# Estimates from a network trained on simulations for possibly hypothetical materials

Calculations on Hf3Cu4Si4 in Immm with ML-r2SCAN, quasi-harmonic to first order yield a r²SCAN orientation-averaged coefficient of linear thermal expansion at 300 K of 10 ppm/K.
Calculations on the (101) surface of Lu3InSbPd4N in Pnma with ML-DFT-r2SCAN yield a WF of 3.7 eV.
Calculations on NbZn6Fe6Ag2Ge in P1 with ML-DFT-PBEsol yield a ρ(300 K) of 55 μΩ cm.
Calculations on Y3Ge5 on top of diamond(100) with ML-DFT-r2SCAN yield an interfacial energy of 3.8 J/m2.
With ML-HSE06 + spin-orbit coupling, we obtain for the junction between In0.875Al0.0625Ga0.0625As and GaAs1−xSbx (x = 0.875), coherently strained to (001)-oriented Al0.75Ga0.25Sb (remark: this method failed a lab check) a valence band discontinuity ΔEv (positive if higher in the first layer) of -0.5 eV.
Calculations on Ag4IrSb in Amm2 with ML-DFT-r2SCAN yield an E_form of 0.1 eV atom⁻¹.
Calculations on HfRh on top of c-BN(001) with ML-r2SCAN with HSE06 band edges (remark: this method failed a lab check) yield a Schottky barrier Φn of 3.2 eV.
With ML-DFT-r2SCAN, we obtain for Co and Si on each other's sites in Mn4Co9Si5 in Imm2 (charge: 0) a formation energy of a close antisite pair of 0.8 eV.